Rough figures, taken from calculations and perturbed at random

According to approximate hybrid DFT (HSE06), N on O's site next to Ta on Hf's site in HfO2 (space group Pca21) has an E_b for N_O (q = +2) + Ta_Hf (q = +1) ⇌ (N_O-Ta_Hf) (q = +3) (energy released on pairing) of 0.07 eV.
At the approximate DFT (r2SCAN) level, carbon-vacancy-assisted migration of carbon-site nitrogen in 4H-SiC (q = -1) shows a 2D migration barrier in the (0 0 1) plane of 3.89 eV.
According to approximate hybrid DFT (HSE06), a germanium–silicon defect pair (Ge_Si–Si_N) in beta-Si3N4 (remark: Ge_Si–Si_N(+1) can rearrange into a lower defect; the host may rearrange around Ge_Si–Si_N(+1); Ge_Si–Si_N can rearrange into a lower defect) has an E_b for Ge_Si (q = 0) + Si_N (q = +1) ⇌ (Ge_Si-Si_N) (q = +1) (energy released on pairing) of 0.19 eV.
At the approximate hybrid DFT (HSE06) level, Ga vacancy in β-Ga2O3 (space group C2/m) (remark: the host may rearrange around v_Ga(-2); v_Ga can rearrange into a lower defect) shows a (-2/-3) triple acceptor level above the valence band of 2.22 eV.
According to approximate hybrid DFT (HSE06), a tantalum–vacancy defect pair (Ta_Zr–V_O) in m-ZrO2 has an E_b for Fermi level at the conduction band minimum (energy released on pairing) of 0.76 eV.
According to approximate hybrid DFT (HSE06), a cadmium–magnesium defect pair (Cd_Ga–Mg_Ga) in zinc-blende GaP (space group No. 216) has an E_b for Cd_Ga (q = -1) + Mg_Ga (q = -1) + 2 h⁺ ⇌ (Cd_Ga-Mg_Ga) (q = 0) (energy released on pairing) of 0.45 eV.
According to approximate hybrid DFT (HSE06), a silicon–vacancy defect pair (Si_B–V_N) in cubic BN (remark: v_N can rearrange into a lower defect) has an E_b for Fermi level at the valence band maximum (energy released on pairing) of -0.35 eV.
At the approximate hybrid DFT (HSE06) level, H_i migration in ordered ferroelectric Hf0.5Zr0.5O2 (q = +1) shows a 2D migration barrier in the (0 1 0) plane of 1.28 eV.